Machine-learning estimates, not calculations

2H-WSe2 (space group P63/mmc), O on Se's site next to Sr on W's site by ML-HSE06 -> pairing energy for E_F at the CBM (positive = bound) 0.95 eV
diamond cubic Si (space group Fd-3m), Bi on Si's site next to interstitial Co by ML-HSE06 -> pairing energy for neutral defects (positive = bound) 0.24 eV
beta-Ga₂O₃, complex formed by aluminum replacing gallium and phosphorus replacing oxygen (Al(Ga)–P(O)) by surrogate HSE06 (remark: shallow levels aren't counted) -> (5+/3+) transition level above the valence band 1.42 eV
TeZn, complex formed by chlorine replacing tellurium and lanthanum replacing zinc (Cl(Te)–La(Zn)) by surrogate HSE06 -> pairing energy for Cl(Te)⁺ + La(Zn)⁺ ⇌ (Cl(Te)–La(Zn))²⁺ (positive = bound) 0.08 eV
quartz (O₂Si) (space group P3₂21), complex formed by nitrogen replacing oxygen and yttrium replacing silicon (N(O)–Y(Si)) by estimated HSE06 (remark: shallow levels aren't counted) -> (-/2-) double acceptor level above the valence band 5.33 eV
AlN, complex formed by lutetium replacing aluminum and chromium in an interstitial position (Lu(Al)–Crᵢ) by ML-estimated HSE06 -> pairing energy for Lu(Al)⁰ + Crᵢ⁻ ⇌ (Lu(Al)–Crᵢ)⁻ (positive = bound) 0.76 eV
rutile GeO₂, complex formed by arsenic replacing germanium and phosphorus replacing germanium (As(Ge)–P(Ge)) by ML-predicted HSE06 -> pairing energy for As(Ge)⁺ + P(Ge)⁺ ⇌ (As(Ge)–P(Ge))²⁺ (positive = bound) -0.25 eV
cubic diamond (C), complex formed by nitrogen at a substitutional site and iron in an interstitial position (N(C)–Feᵢ) by surrogate HSE06 -> pairing energy for N(C)⁻ + Feᵢ⁰ ⇌ (N(C)–Feᵢ)⁻ (positive = bound) 2.68 eV